Calculated results with some random noise added

approximate HSE06 predicts that In in place of one Hf atom paired with N replacing an O atom in monoclinic HfO2 has a +1/-2 charge-state transition energy above the VBM of 2.41 eV.

approximate HSE06 gives Ga on the Hf sublattice with a vacancy left by a missing O atom as its nearest neighbour in HfZrO4 (space group Pc) (an ordered alloy) a location of ε(-2/-3) above the valence band edge of 5.52 eV.